Rough figures, taken from calculations and perturbed at random.

In this work, the migration energy (Em) for three-dimensional transport for Co_{i} diffusion in GaAs (charge state +1, unpaired electrons: 2) (remark: The search reached its limit of time before it had tried every likely hop, so a lower path is likelier than usual) at the approximate r2SCAN meta-GGA level is about 1.07 eV.
The approximate HSE06 hybrid DFT prediction for the migration energy (Em) for three-dimensional transport of Mg_{i} diffusion in GaSb (charge state +2) is 0.66 eV.
For the migration energy (Em) for three-dimensional transport of Ge_{i} diffusion in ZnSe (charge state 0), approximate r2SCAN meta-GGA yields 0.9 eV.
Result for Zr_{i} diffusion in 3C-SiC (F-43m, No. 216, charge state +2) (remark: If the spin changes on the way, to 2 unpaired electrons, the barrier in r2SCAN could be as low as 1.84 eV), approximate r2SCAN meta-GGA level, migration energy (Em) for three-dimensional transport: about 2.64 eV.
Approximate r2SCAN meta-GGA migration energy (Em) for three-dimensional transport for Cu migration by the vacancy mechanism in Ni (Fm-3m, fcc, on Ni's site, paired with a vacancy of Ni): about 1.1 eV.
